Surrogate-model predictions

surrogate r2SCAN+rVV10 predicts that Pt2Ge (10-11) (P-62m) grown on TaAs (001) (I41md) has a work of separation per unit area of 4.1 J/m2.
surrogate r2SCAN+rVV10 gives NbRuSb (110) (F-43m) grown on MgSc2S4 (110) (Fd-3m) a work of separation per unit area of 1.5 J/m2.
surrogate r2SCAN+rVV10 predicts that Mo2C (101) (Pbcn) grown on BaMg2As2 (0001) (P-3m1) (remark: this method failed a lab check: work of separation) has a work of separation per unit area of 1.9 J/m2.
surrogate r2SCAN+rVV10 predicts that a TiAl (101) coating on ZrC (110) (remark: this method has passed no lab check, and failed one on pairs that react) has an interface separation energy of 3.9 J/m2.
surrogate r2SCAN+rVV10 gives Fm-3m Yb(110) on R-3m KLaO2(10-14) (remark: this method failed a lab check: work of separation) a work of separation per unit area of 0.9 J/m2.
surrogate r2SCAN+rVV10 predicts that CaAg (010) (Cmcm) grown on ScGe (010) (Cmcm) has a work of separation per unit area of 1.3 J/m2.
surrogate r2SCAN+rVV10 gives I4/mcm CoSn2(110) on Pnma BaCO3(001) (remark: this method failed a lab check: work of separation) a work of separation per unit area of 0.4 J/m2.
surrogate r2SCAN+rVV10 gives CuAl2 (110) (I4/mcm) grown on AlGaAs2 (001) (P-4m2) [zincblende (100)] (remark: this method failed a lab check: work of separation) a work of separation per unit area of 1.3 J/m2.
surrogate r2SCAN+rVV10 predicts that Ru (0001) (P63/mmc) grown on MoSi2 (101) (I4/mmm) has a work of separation per unit area of 4.5 J/m2.
surrogate r2SCAN+rVV10 predicts that MgAg (100) (Pm-3m) grown on Ag2SiO3 (001) (P212121) (remark: this method failed a lab check: work of separation) has a work of separation per unit area of 2.6 J/m2.
surrogate r2SCAN+rVV10 gives a Sb (0001) coating on Sn-terminated Ti2SnC (0001) (remark: this method has passed no lab check, and failed one on pairs that react) an interface separation energy of 0.6 J/m2.
surrogate r2SCAN+rVV10 predicts that Al4C3 (0001) (R-3m) grown on HfSe2 (0001) (P-3m1) has a work of separation per unit area of 0.4 J/m2.